Surrogate-model predictions for possibly hypothetical materials (not calculations)

- Co57Fe34B9 metallic glass: ML-DFT-r2SCAN (remark: a learned potential made the glass) density 8.20 g/cm^3
- a-Ta30Si28Se42: ML-r2SCAN+rVV10 (remark: a learned potential made the glass) density 7.40 g/cm^3
- MgZr4Ru (C2/m): ML-DFT-r2SCAN bulk modulus B 94 GPa
- Sc2AlSiS4 (P-3m1), neutral S vacancy, S-rich: ML-DFT-HSE06 defect formation energy 3.89 eV
- KRbV4O10 (I-42m): ML-r2SCAN+U modulus of rigidity 19.8 GPa
- NbGeB (Cmcm), (041) facet: ML-DFT-r2SCAN γ_surf 1.59 J/m2
- Rh(001)/SnO2-terminated BaSnO3(001): ML-r2SCAN+rVV10 with HSE06 band edges Schottky barrier Φn 0.33 eV
- Cs2NiP2S6 (P2_1/c): ML-r2SCAN+rVV10 electron effective mass m* 19.0 m_0